Machine-learning estimates, not calculations

formula, method, remark, interface separation energy [J m⁻²]
hexagonal Be (10-10)/β-Mn-type Mo₃Al₂C (100) stack, ML-predicted r2SCAN+rVV10, -, 3.72
L10 NbIr (101)/rhombohedral GaBO₃ (10-11) stack, ML-predicted r2SCAN+rVV10, this method failed a lab check: work of separation, 1.96
trigonal SiO₂ (01-11)/cubic RbCl (100) stack, ML-predicted r2SCAN+rVV10, -, 0.36
hexagonal Ti (0001)/cubic ScSb (100) stack, ML-predicted r2SCAN+rVV10, -, 2.61
antifluorite Rh₂P (110)/tetragonal HgCdTe₂ (112) [zincblende (110)] stack, ML-predicted r2SCAN+rVV10, this method failed a lab check: work of separation, 1.47
L10 NbIr (101)/hexagonal LaCu₂ (0001) stack, ML-predicted r2SCAN+rVV10, -, 3.28
Pm-3m SmRh(100) on Fm-3m YP(100), ML-predicted r2SCAN+rVV10, -, 2.41
hexagonal YB₂ (10-11)/cubic FeNi₃ (111) stack, ML-predicted r2SCAN+rVV10, -, 3.35